| formula | symmetry | system | theory | surface energy [J/m2] |
|---|---|---|---|---|
| actinium ruthenium germanide (Ac₂RuGe₂) | P4/mbm | (201) surface | ML-DFT-PBEsol | 0.92 |
| SrAl2Bi2 | P21/m | (10-3) surface | ML-r²SCAN+rVV10 | 0.50 |
| Li2Gd3Y4Ru12 | C2/m | (001) surface | ML-r²SCAN+rVV10 | 1.32 |
| Tb3In3Ag2Sn2S14 | I-4 | (110) surface | ML-DFT (r2SCAN) | 0.56 |
| CaTm₅ZnPt₂S₁₁ | Immm | (110) surface | ML-DFT (r2SCAN) | 0.63 |
| Mg₉ScTaH₁₂O₇ | Amm2 | (001) surface | ML-DFT (r2SCAN) | 0.48 |
| Sr₂Pd₃PtSn₂In₂ | Pm | (100) surface | ML-DFT (r2SCAN) | 0.89 |
| silver silicide (Ag₂Si) | Pbcn | (100) surface | ML-DFT (r2SCAN) | 0.76 |
| MgPtSi | Pnma | (101) surface | ML-DFT (r2SCAN) | 1.08 |
| Cu₁₆InB₁₅Se₃₂ | I-4 | (100) surface | ML-DFT (r2SCAN) | 0.53 |
| lanthanum palladium germanide (LaPd₂Ge₂) | I4/mmm | (001) surface | ML-DFT (r2SCAN) | 1.30 |
| lanthanum zirconium fluoride (LaZrF₇) | C2/m | (10-1) surface | ML-r²SCAN+rVV10 | 0.47 |
| intermetallic BiHf₃Sr₂ | P6₃/mmc | (11-20) surface | ML-DFT (r2SCAN) | 0.73 |
| niobium ruthenium telluride (NbRuTe₂) | P2₁/c | (001) surface | ML-r²SCAN+rVV10 | 0.18 |
| vanadium copper silicide (VCuSi₂) | I-4m2 | (114) surface | ML-DFT (r2SCAN) | 1.81 |
| KGaSi | P4/nmm | (101) surface | ML-DFT (r2SCAN) | 0.32 |